Values estimated by a neural network for materials that may not exist (not calculations)

With ML-HSE, we obtain for rhombohedral Ba8AsPBr6 (R3) a predicted E_gap of 0.0 eV.
With ML-r²SCAN+rVV10, we obtain for melt-quenched amorphous Si0.94Al0.06O0.49N0.99 (remark: a learned potential made the glass) a tensile modulus of 202 GPa.
Calculations on TlSiI (Pmma) with ML-r²SCAN+rVV10 yield a predicted E_gap of 0.1 eV.
Calculations on melt-quenched amorphous La0.69Hf0.31O1.03N0.42 with ML-r²SCAN+rVV10 (remark: a learned potential made the glass) yield a gravimetric density of 7.1 g cm⁻³.
With ML-r²SCAN, we obtain for YMgAgAs2 (P3m1) a direction-averaged coefficient of linear thermal expansion (CLTE) at room temperature of 14 ppm/K.
With ML-HSE, we obtain for triclinic SiBiPSe6 (P-1) a predicted E_gap of 2.0 eV.
Calculations on cubic LiSc3S4 (Pm-3m) with ML-HSEsol yield a predicted E_gap of 0.0 eV.
Calculations on tetragonal GaAlP2 (I-42d) with ML-r²SCAN yield an ε_∞ (r2SCAN) of 8.
With ML-r²SCAN with HSE06 band edges, we obtain for a Re_W center in rhombohedral Ba3W2O9 (R-3c) (remark: further charges may be stable) a (-/0) defect level above the top of the valence band of 3.9 eV.
Calculations on a V_B^0 center in tetragonal LaNi2B2C (I4/mmm) (B-rich conditions) with ML-r²SCAN yield a defect formation energy of 2.2 eV.
Calculations on orthorhombic ZrIn4Te4S2 (Cmmm) with ML-r²SCAN+rVV10 yield an E_f of -0.7 eV/atom.
Calculations on the (001) surface of OInAl (I41/amd) with ML-r²SCAN+rVV10 yield a workfunction of 4.0 eV.